Predictions of a model fitted to DFT for known or invented materials

Task: estimate the ML-r2SCAN+rVV10 result for amorphous Te-Sb-S (20 at.% Sb and 12 at.% S, balance Te) (remark: a learned potential made the glass).
Answer: ρ 5.56 g cm⁻³

Q: What does ML-r2SCAN meta-GGA give for CuSi on top of ZrO2, interfacial oxygen 2 nm⁻² (remark: a learned potential made the glass; this method failed a lab check)?
A: The EWF is 4.01 eV.